Machine-learning estimates, not calculations

Q: What does surrogate HSE06 give for an interstitial Cr atom directly beside the Mg-on-C substitution in cubic diamond (C) (remark: shallow levels aren't counted)?
A: The +1/0 level, VBM-referenced is 2.02 eV.

Task: estimate the ML-HSE06 result for the 1NN complex of a single Al vacancy with interstitial Be in theta-Al2O3.
Answer: pair binding energy (v_Al(-2) + Be_i(+2) → v_Al–Be_i(0)) 4.34 eV

Task: estimate the surrogate HSE06 result for a complex of one S atom in place of a host N atom and one Cl atom in an interstitial position at nearest-neighbour separation in wurtzite GaN (remark: shallow levels aren't counted).
Answer: transition level above valence band (+1/0) 1.96 eV

Task: estimate the ML-HSE06 result for a nearest-neighbor pair of an extra, interstitial O atom and Li on the Ga site in β-Ga2O3.
Answer: complex binding energy for total charge +2 1.68 eV

Q: What does estimated HSE06 give for a complex of As substituting for N and a Cl_i interstitial in wurtzite AlN [P63mc]?
A: The neutral binding energy is 0.39 eV.

Q: What does ML-estimated HSE06 hybrid DFT give for a pair made of a vanadium-on-Si substitution and a C-on-Si antisite in 3C-silicon carbide?
A: The E_bind (positive = bound) for (C_{Si}–vanadium_{Si})¹⁺ from C_{Si}⁰ + vanadium_{Si}¹⁺ is 0.02 eV.

Task: estimate the ML-r2SCAN result for the Lu_Ti-V_Ti pair in charge state -5 in TiO2 (rutile).
Answer: migration barrier 2.13 eV

Q: What does ML-HSE06 give for a nearest-neighbor pair of a Ni atom at an interstitial site and an extra, interstitial Ni atom in Si-I?
A: The binding energy (positive if they attract) (Ni_i(0) + Ni_i(0) → Ni_i–Ni_i(0)) is 0.12 eV.

Task: estimate the estimated HSE06 result for the 1NN complex of the B-on-Ga substitution with a single H interstitial in cubic GaP.
Answer: E_B (neutral) 0.81 eV

Task: estimate the ML-estimated HSE06 result for a complex of a P_O substitution and an extra, interstitial copper atom in quartz (SiO2) [P3221] (remark: shallow levels aren't counted).
Answer: energy of the +3/+2 transition below the conduction band bottom 7.05 eV

Task: estimate the surrogate HSE06 result for the Si_O-W_Sn pair in litharge-type SnO.
Answer: binding energy (positive if they attract) (Si_O(0) + W_Sn(+2) → Si_O–W_Sn(+2)) 0.68 eV

Q: What does ML-predicted r2SCAN give for migration of interstitial chromium in BN [P63/mmc] (hexagonal, charge +2)?
A: The rate-limiting migration barrier is 0.44 eV.

Task: estimate the estimated HSE06 result for a single Ni interstitial immediately neighbouring In occupying one Zr site in monoclinic ZrO2 [P21/c].
Answer: binding energy (positive if they attract) (In_Zr(-1) + Ni_i(0) → In_Zr–Ni_i(-1)) 0.35 eV

Task: estimate the ML-HSE06 result for a B_Be substitution paired with Mg at a Be site in wurtzite BeO (remark: shallow levels aren't counted).
Answer: position of the -3/-4 level above the VBM 8.97 eV

Task: estimate the estimated HSE06 result for Br occupying one O site and one Cu atom in an interstitial position on neighbouring sites in cuprite Cu2O.
Answer: complex binding energy for total charge +2 -0.34 eV

Q: What does surrogate r2SCAN give for S(Se) diffusing via V(Se) in charge state +2 in ZnSe [F-43m] (zinc-blende)?
A: The migration barrier is 1.43 eV.

Q: What does ML-predicted HSE06 give for the Si monovacancy and one Se atom in place of a host N atom on neighbouring sites in beta-Si3N4?
A: The binding energy when E_F lies at the valence band's top is 3.57 eV.

Task: estimate the estimated HSE06 result for K substituting for Hf adjacent to the Ta_Hf substitutional defect in monoclinic HfO2.
Answer: energy released by the reaction K_Hf(0) + Ta_Hf(+1) → K_Hf–Ta_Hf(+1) 0.27 eV

Task: estimate the ML-HSE06 result for a nearest-neighbor pair of Zr replacing an Y atom and a Zn_Y substitution in cubic Y2O3 [Ia-3] (remark: shallow levels aren't counted).
Answer: (0/-2) level measured from the valence band maximum 5.12 eV

Task: estimate the estimated HSE06 result for a complex of Br on the O site and Y in place of one Hf atom in Hf0.5Zr0.5O2 in hafnia's polar orthorhombic form, with Hf and Zr in alternate (001) planes.
Answer: binding energy (positive if they attract) (Br_O(+3) + Y_Hf(0) → Br_O–Y_Hf(+3)) 0.47 eV

Q: What does ML-HSE06 give for Ta in interstitial configuration carrying total charge +2 in YF3 [Pnma] (orthorhombic)?
A: The migration barrier is 1.75 eV.

Task: estimate the ML-estimated HSE06 result for the first-neighbour pair formed by the Al-on-Zn substitution and the Fe interstitial in InGaZnO4 [P2/m] (an ordered alloy).
Answer: binding energy of the complex formed via Al_Zn(+1) + Fe_i(+1) → Al_Zn–Fe_i(+2) -0.45 eV

Q: What does estimated r2SCAN give for vacancy-mediated Fe_C (V_C partner) in TiC [Fm-3m] (rock-salt)?
A: The migration barrier is 4.43 eV.

Q: What does surrogate HSE06 give for the nearest-neighbour pair of an interstitial In atom and Si at a site normally held by In in bixbyite In2O3 (remark: shallow levels aren't counted)?
A: The energy of the +4/+2 transition above the valence band top is 1.86 eV.